Estimated by a model fitted to DFT

ML-predicted HSE06 hybrid DFT run on 4H-SiC (P63mc), Be on Si's site next to vanadium (V, which isn't a vacancy) on Si's site (remark: shallow levels aren't counted) finished: transition level ε(2-/3-) measured from the VBM = 3.12 eV
ML-HSE06 hybrid DFT run on c-BN, C_B–Re_B (remark: shallow levels aren't counted) finished: transition level ε(2+/1+) measured from the VBM = 2.96 eV
ML-predicted HSE06 hybrid DFT run on alpha-Al2O3 (R-3c), O_Al–P_Al (remark: shallow levels aren't counted) finished: transition level ε(1-/2-) measured from the VBM = 5.44 eV
estimated HSE06 hybrid DFT run on monoclinic ZrO2 (P2_1/c), Re_Zr–Mn_i (remark: shallow levels aren't counted) finished: transition level ε(2+/1+) measured from the VBM = 3.27 eV
ML-predicted HSE06 hybrid DFT run on diamond cubic Si, F interstitial neighboring a vanadium interstitial (remark: shallow levels aren't counted) finished: transition level ε(1+/0) measured from the VBM = 0.67 eV
ML-HSE06 hybrid DFT run on m-HfO2, In_Hf–Re_Hf (remark: shallow levels aren't counted) finished: transition level ε(2+/1+) measured from the VBM = 2.12 eV